CaZnSbH (No. 156) was studied in ML-r2SCAN, where its B_0 equals 47.6 GPa.
Within ML-r2SCAN, TiV2Al (Pmmm) is found to have a B_0 of 114 GPa.
Zr7TaN8 (Fm-3m) was studied in ML-r2SCAN, where its B_0 equals 278 GPa.
Ba5Y19Bi3S29 (No. 1) was studied in ML-r2SCAN, where its B_0 equals 61 GPa.
Within ML-r²SCAN+rVV10, NiBiTeI (No. 62) is found to have a B_0 of 28.1 GPa.
Rb8Hf2Zr2Ti11GeO35Te (No. 1) was studied in ML-r2SCAN, where its B_0 equals 60 GPa.
Y4PtSe2S (No. 10) was studied in ML-r2SCAN, where its B_0 equals 79 GPa.
Within ML-r2SCAN, KTh2Sb3 (No. 164) is found to have a B_0 of 38.2 GPa.
Within ML-r2SCAN, Sr2ThTiO6 (No. 123) is found to have a B_0 of 159 GPa.
K3PoCl (Pnma) was studied in ML-r²SCAN+rVV10, where its B_0 equals 14.6 GPa.
KTlZnB2O5 (No. 1) was studied in ML-r2SCAN, where its B_0 equals 30.2 GPa.
Within ML-PBEsol, Li2Ni3Cu4 (No. 164) is found to have a B_0 of 137 GPa.